Output of a DFT surrogate for possibly hypothetical materials (not simulated directly)

Formula, Symmetry, Case, Method, Remark, VBM depth below vacuum [eV]
(001) AgBaLaS₂Se surface, No. 63, from the bulk band edges, ML-r2SCAN+rVV10, -, 4.97
(0001) NaSe₂Sm surface, No. 166, from the bulk band edges, ML-r2SCAN+rVV10, 4f levels left out, 3.62
(011) zinc selenite surface, No. 14, from the bulk band edges, ML-HSE, -, 7.80
(101̄1) AgN₂Sb surface, No. 148, from the bulk band edges, ML-HSE, -, 5.90
(010) NiO₆ScSr₃ surface, No. 15, from the bulk band edges, ML-r2SCAN+U, -, 3.08
MnSc2S4, C2/m, "(100) surface, from the bulk band edges", ML-HSE, -, 5.58
Ca2CdF6, P-62m, "(10-10) surface, from the bulk band edges", ML-r²SCAN, -, 8.44
(100) NiO₆Sr₃V surface, No. 15, from the bulk band edges, ML-r2SCAN+U, -, 2.95